Surrogate-model predictions

When Na_{i}-Mg_{Al} in alpha-alumina is calculated with surrogate hybrid DFT (HSE06), the pairing energy (isolated defects minus complex) for (Mg_{Al}-Na_{i})⁰ formed from Mg_{Al}⁻ + Na_{i}⁺ is 0.6 eV.

We ran ML-hybrid DFT (HSE06) on V_{Zn}-Na_{Ga} in monoclinic IGZO (InGaZnO4) (No. 10) (chemically ordered alloy) and found that its pairing energy (isolated defects minus complex) for Fermi level in the middle of the gap is 0.65 eV.

When V_{Si}-Ni_{C} in 4H-silicon carbide (No. 186) is calculated with estimated hybrid DFT (HSE06), the pairing energy (isolated defects minus complex) for (Ni_{C}-V_{Si})⁻ formed from Ni_{C}⁰ + V_{Si}⁻ is 4.95 eV.

We ran ML-estimated hybrid DFT (HSE06) on Y_{Hf}-Br_{O} in zircon-type hafnium silicate and found that its pairing energy (isolated defects minus complex) for (Br_{O}-Y_{Hf})⁰ formed from Br_{O}⁺ + Y_{Hf}⁻ is 0.51 eV.

When Zn_{Ti}-La_{Ti} in anatase (titanium dioxide) is calculated with surrogate hybrid DFT (HSE06), the pairing energy (isolated defects minus complex) for (La_{Ti}-Zn_{Ti})⁺ formed from La_{Ti}⁺ + Zn_{Ti}⁰ is 0.86 eV.

When Ga_{N}-Al_{B} in c-boron nitride is calculated with ML-estimated hybrid DFT (HSE06), the pairing energy (isolated defects minus complex) for (Al_{B}-Ga_{N})²⁻ formed from Al_{B}⁰ + Ga_{N}²⁻ is -0.08 eV.

We ran ML-predicted hybrid DFT (HSE06) on W on Ga's site next to Zr on Ga's site in β-Ga2O3 (C2/m) and found that its pairing energy (isolated defects minus complex) for neutral pair from neutral constituents is 0.08 eV.

We ran surrogate hybrid DFT (HSE06) on Mg_{Zn}-Ge_{Zn} in zinc oxide (ZnO) and found that its pairing energy (isolated defects minus complex) for (Ge_{Zn}-Mg_{Zn})⁺ formed from Ge_{Zn}⁺ + Mg_{Zn}⁰ is -0.01 eV.

We ran ML-estimated hybrid DFT (HSE06) on N_{O}-Be_{Hf} in o-hafnium oxide (No. 29) and found that its pairing energy (isolated defects minus complex) for neutral pair from neutral constituents is 3.08 eV.

We ran estimated hybrid DFT (HSE06) on Cl_{N}-Cl_{N} in gallium nitride (GaN) and found that its pairing energy (isolated defects minus complex) for (Cl_{N}-Cl_{N})⁴⁺ formed from Cl_{N}²⁺ + Cl_{N}²⁺ is -1.54 eV.

We ran ML-estimated hybrid DFT (HSE06) on V_{O}-Ga_{In} in bixbyite indium oxide and found that its pairing energy (isolated defects minus complex) for (Ga_{In}-V_{O})²⁺ formed from Ga_{In}⁰ + V_{O}²⁺ is 0.49 eV.

We ran ML-hybrid DFT (HSE06) on V_{Ga}-F_{As} in gallium arsenide (GaAs) and found that its pairing energy (isolated defects minus complex) for neutral pair from neutral constituents is 3.29 eV.

When P_{Ca}-Li_{Ca} in cubic calcium fluoride (CaF2) (No. 225) is calculated with ML-hybrid DFT (HSE06), the pairing energy (isolated defects minus complex) for (Li_{Ca}-P_{Ca})²⁺ formed from Li_{Ca}⁻ + P_{Ca}³⁺ is 1.58 eV.

When a vanadium interstitial defect paired with a Cu interstitial defect in monoclinic zirconia is calculated with ML-predicted hybrid DFT (HSE06), the pairing energy (isolated defects minus complex) for Fermi level at the host's own trapped hole's level is -1.05 eV.

We ran ML-hybrid DFT (HSE06) on Cl_{i}-Au_{Si} in silicon (Si) and found that its pairing energy (isolated defects minus complex) for neutral pair from neutral constituents is 1.64 eV.

When Ni_{i}-Sc_{Ga} in CuAu-I ordered In0.5Ga0.5As (chemically ordered alloy) is calculated with estimated hybrid DFT (HSE06), the pairing energy (isolated defects minus complex) for neutral pair from neutral constituents is 0.18 eV.

When N on Te's site next to W on Cd's site in zinc-blende CdTe (F-43m) is calculated with ML-estimated hybrid DFT (HSE06), the pairing energy (isolated defects minus complex) for neutral pair from neutral constituents is 1.6 eV.

We ran ML-estimated hybrid DFT (HSE06) on W_{Al}-Te_{As} in aluminum arsenide (AlAs) and found that its pairing energy (isolated defects minus complex) for neutral pair from neutral constituents is 1.08 eV.

When Na on Al's site next to a vacancy of Al in wurtzite AlN (P63mc) is calculated with ML-predicted hybrid DFT (HSE06), the pairing energy (isolated defects minus complex) for (Na_{Al}-V_{Al})²⁻ formed from Na_{Al}²⁻ + V_{Al}⁰ is 0.48 eV.

We ran ML-estimated hybrid DFT (HSE06) on Pt on Si's site next to interstitial H in zinc-blende SiGe (F-43m) (an ordered alloy) and found that its pairing energy (isolated defects minus complex) for Fermi level at the conduction band minimum is 0.39 eV.

When Y_{Si}-Mg_{Si} in low quartz (silica) is calculated with estimated hybrid DFT (HSE06), the pairing energy (isolated defects minus complex) for (Mg_{Si}-Y_{Si})²⁻ formed from Mg_{Si}⁻ + Y_{Si}⁻ is 0.15 eV.

We ran ML-predicted hybrid DFT (HSE06) on Sn_{Mo}-N_{S} in 2H-molybdenum disulfide (No. 194) and found that its pairing energy (isolated defects minus complex) for Fermi level at the conduction band minimum is -0.75 eV.

We ran surrogate hybrid DFT (HSE06) on Sn_{Mg}-Al_{Mg} in magnesium oxide (MgO) and found that its pairing energy (isolated defects minus complex) for (Al_{Mg}-Sn_{Mg})³⁺ formed from Al_{Mg}⁺ + Sn_{Mg}²⁺ is -0.72 eV.

When S on O's site next to Ti on Sc's site in cubic Sc2O3 (Ia-3) is calculated with ML-hybrid DFT (HSE06), the pairing energy (isolated defects minus complex) for (S_{O}-Ti_{Sc})⁰ formed from S_{O}⁰ + Ti_{Sc}⁰ is 0.54 eV.